Surrogate-model predictions (not simulated directly).

We ran ML-r2SCAN on ZrCuInGa (Pmmm) and found that its phonon-limited resistivity at 300 K is 12.5 μΩ cm.

When TiNbRhIr (I-4m2) is calculated with ML-r2SCAN, the phonon-limited resistivity at 300 K is 20.3 μΩ cm.

When LaRhCuZn (Pmma) is calculated with ML-r2SCAN, the phonon-limited resistivity at 300 K is 34.0 μΩ cm.

When Co2MnSi (Imm2) is calculated with ML-PBEsol, the phonon-limited resistivity at 300 K is 22.3 μΩ cm.